Values estimated by a neural network for real and hypothetical materials (not simulated directly):

ML-r2SCAN+rVV10 run on C9H3FCu2O6 (space group C2/c, #15) finished: CBM effective mass = 11.7 m_0
ML-r2SCAN+rVV10 run on amorphous Ni60Hf26Sr14 oxide (remark: a learned potential made the glass) finished: formation energy E_f = -2.54 eV/atom
ML-r2SCAN+rVV10 run on Au2RuTe3 (space group P63/mmc, #194), (21-30) facet finished: work function Φ = 4.80 eV
ML-r2SCAN run on Cs2Ga2Bi2O7 (space group P-3m1, #164) finished: CBM effective mass = 0.86 m_0
ML-HSE06 run on Fr2KYF6 (space group Fm-3m, #225), (110) facet, from the bulk band edges finished: ionization potential = 9.12 eV
ML-r2SCAN+rVV10 with HSE06 band edges run on I4/mmm SnF4(001) on Fm-3m NaCl(100) finished: VBO (SnF4 − NaCl) = -4.54 eV
ML-r2SCAN run on GaAs(001) contacted by Ca finished: interfacial energy per unit area (γ_int) = -3.40 J/m^2
ML-r2SCAN+rVV10 run on Ba5Sb2P (space group C2/c, #15) finished: G = 13.7 GPa
ML-r2SCAN+rVV10 run on Eu3OTe3 (space group P63/m, #176), (12-31) facet finished: surface energy σ = 0.58 J/m^2
ML-r2SCAN+D4 run on Y2Sc4C3S3 (space group C2/c), (31-3) surface finished: surface energy σ = 1.05 J/m^2
ML-r2SCAN run on Ca3La20YGa8 (space group P4mm, #99), (102) facet finished: work function Φ = 2.96 eV
ML-r2SCAN run on amorphous Sb61S26Si13 (remark: a learned potential made the glass) finished: zero-frequency dielectric constant = 26.9
ML-r2SCAN+rVV10 run on LaSbTe (space group P4/nmm, #129), (103) facet finished: surface energy σ = 0.76 J/m^2
ML-r2SCAN run on Pb2IF3 (space group C2221) finished: static k value = 31.2
ML-r2SCAN run on PtTc (space group Pm-3m, #221), (310) facet finished: work function Φ = 4.82 eV
ML-r2SCAN run on Fe11Co (space group Immm) finished: plasma frequency = 5.97 eV
ML-r2SCAN run on TaV35N19 (space group Cm, #8) finished: G = 152 GPa
ML-r2SCAN with HSE06 band edges run on SrYGe3BiS10 (space group P-1, #2), missing germanium atom (VGe) (remark: further charges may be stable) finished: (+/0) defect level above the top of the valence band = 1.14 eV
ML-HSE06 with spin–orbit coupling run on Cd0.3125Mg0.6875S/In0.3125Ga0.6875As0.5P0.5 on GaAs(110) (remark: this method failed a lab check) finished: VBO (Cd0.3125Mg0.6875S − In0.3125Ga0.6875As0.5P0.5) = -1.96 eV
ML-r2SCAN run on In2W2O5 (space group C2/m, #12), neutral missing oxygen atom (VO), O-rich finished: ΔE_f = 4.42 eV
ML-r2SCAN run on Mg2TiGe2O8 (space group P4bm, #100), neutral missing oxygen atom (VO), O-rich finished: ΔE_f = 4.20 eV
ML-r2SCAN+rVV10 with HSE06 band edges run on KSb (space group P21/c, #14), substitutional selenium on the antimony site (SeSb) (remark: further charges may be stable) finished: (0/−) defect level above the top of the valence band = 0.78 eV
ML-r2SCAN+rVV10 run on K2SnNb3O9 (space group Pmm2, #25), (101) facet finished: work function Φ = 3.17 eV
ML-r2SCAN run on NaLaCdWO6 (space group C2/m, #12) finished: predicted electronic band gap = 3.52 eV